Ag2MgSnS4 (Pc), N on S's site by ML-DFT-HSE06 (remark: further charges may be stable) -> transition level above valence band (0/-1) 0.77 eV
ZrO2 (#14), Nb_Zr defect by ML-DFT-HSE06 (remark: further charges may be stable) -> transition level above valence band (0/-1) 4.38 eV
Ga7BN8 (#8), Be_B defect by ML-DFT-HSE06 (remark: further charges may be stable) -> transition level above valence band (0/-1) 0.23 eV
Al5Bi3O12 (#38), O_i defect by ML-r2SCAN with HSE06 band edges (remark: further charges may be stable) -> transition level above valence band (0/-1) 1.62 eV
wurtz-kesterite ZnCu2GeS4, V_Cu defect by ML-r2SCAN with HSE06 band edges (remark: further charges may be stable) -> transition level above valence band (0/-1) 0.07 eV
Co4B6O15 (#146), B_i defect by ML-DFT-HSE06 (remark: further charges may be stable) -> transition level above valence band (0/-1) 3.19 eV
SnMnCu2Se4 (#31), Cu_Mn defect by ML-DD-RSH-CAM (remark: further charges may be stable) -> transition level above valence band (0/-1) 0.75 eV
Cu2SiSe3 (#9), O_Si defect by ML-r2SCAN with HSE06 band edges (remark: further charges may be stable) -> transition level above valence band (0/-1) 0.44 eV
InCu2AsS4 (#121), F_S defect by ML-r2SCAN with HSE06 band edges (remark: further charges may be stable) -> transition level above valence band (0/-1) 0.70 eV
MgCu2SiSe2S2 (#42), N_Se defect by ML-r2SCAN with HSE06 band edges (remark: further charges may be stable) -> transition level above valence band (0/-1) 0.58 eV
CuBeGaSe3 (Cm), Sb on Se's site by ML-r2SCAN with HSE06 band edges (remark: further charges may be stable) -> transition level above valence band (0/-1) 0.52 eV
FeYO3 (#62), Fe_Y defect by ML-r2SCAN with HSE06 band edges (remark: further charges may be stable) -> transition level above valence band (0/-1) 2.53 eV